Estimated by a model fitted to DFT

With ML-hybrid DFT (HSE06), we obtain for Lu on C's site next to interstitial C in C in Fd-3m an association energy ((Lu_{C}-C_{i})^{2-} from Lu_{C}^{1-} + C_{i}^{1-}, > 0 is attractive) of 2.22 eV.
With ML-predicted hybrid DFT (HSE06), we obtain for a N–Cl defect pair (N_{S}–Cl_{i}) in 2H-MoS2 an association energy ((N_{S}-Cl_{i})^{0} from N_{S}^{1-} + Cl_{i}^{1+}, > 0 is attractive) of 1.54 eV.